orthorhombic Ga₂CrTeO₈ in Cmmm by ML-r2SCAN (remark: without LO-TO splitting) -> maximum zone-center phonon frequency (no LO-TO splitting) 804 1/cm
monoclinic In₃Se₂S in C2/m by ML-r2SCAN+rVV10 -> modulus of elasticity in shear 16.7 GPa
CrTcF6 in C2/m by ML-r2SCAN+U and HSE06 -> static k value 5.36
orthorhombic SrCa₅Ge₂As₄Au₄ in Pmm2 by ML-r2SCAN -> predicted energy band gap 0.00 eV
trigonal YSc₂N₃ in P-3m1, Ca_Sc, in the growth that favours it most by ML-r2SCAN with HSE06 band edges (remark: further charges may be stable) -> ΔHf (EF = E_VBM + Eg/2) 0.98 eV
amorphous SiO2/HfO2 with an oxide layer of 75% Nb and 25% Ti by ML-r2SCAN (remark: a learned potential made the glass; this method failed a lab check; the HfO2 is largely crystalline) -> gate threshold voltage shift -0.198 V
rhombohedral Na₄La₃BiO₈ in R-3m by ML-r2SCAN -> hole eff. mass 1.92 m_0
BeSiAsP in Cc, (010) surface by ML-r2SCAN+rVV10 -> VBM depth below vacuum 5.60 eV
CsDy15O23(O2) in P1, (102) surface by ML-r2SCAN -> surface energy per unit area 0.94 J/m^2
L21 Co₂FeGa(111) on a fcc Cu(110) substrate, fit 3 by ML-r2SCAN+rVV10 (remark: this method failed a lab check) -> W_sep 4.09 J/m^2
a-In₀.₁₄Sn₀.₁Se₀.₇₆ by ML-r2SCAN+rVV10 (remark: a learned potential made the glass) -> elastic modulus 21.8 GPa
monoclinic lutetium niobate in P2/c, Oᵢ, in the growth that favours it most by ML-r2SCAN with HSE06 band edges (remark: further charges may be stable) -> ΔHf (EF = E_VBM + Eg/2) 2.48 eV
triclinic Cs₂Se₂O₇ in P1 by ML-r2SCAN -> heat of formation -1.19 eV per atom
C17H20N2O in P1, (10-1) surface by ML-r2SCAN+rVV10 -> surface energy per unit area 0.11 J/m^2
cubic Fe₄N(110) contact to hexagonal InN(10-10) by ML-r2SCAN+rVV10 with HSE06 band edges (remark: this method failed a lab check) -> Schottky barrier Φn -0.71 eV
monoclinic ZnGa₂Te₂ in Cm by ML-r2SCAN -> predicted energy band gap 0.55 eV